Crystal  Space group  Theory  G-modulus [GPa]
NiRuScSi₂Zr  P4mm  ML-r²SCAN  83
MnPb₆S₉V₂  C2/m  ML-r2SCAN+rVV10  27
InLa₂Pd₆  P3̄m1  ML-r²SCAN  31
BaOTa₈  P3̄m1  ML-r²SCAN  46
Br₃InMn  Pnma  ML-r2SCAN+rVV10  11
TbScGe  R-3m  ML-r2SCAN+rVV10  44
B₂CaRh₉Sb₂Sr₃  R3̄m  ML-r²SCAN  60
Ge₄MgS₃Sr₂  P4̄m2  ML-r²SCAN  27
stibivanite-2O (O₅Sb₂V)  -  ML-r2SCAN+U  22
Ca₆PtRh  Amm2  ML-r²SCAN  16
Cu3NbTe2S2  Cmm2  ML-r2SCAN+rVV10  27
BiMg₂Pr₃S₈  P1  ML-r2SCAN+rVV10  32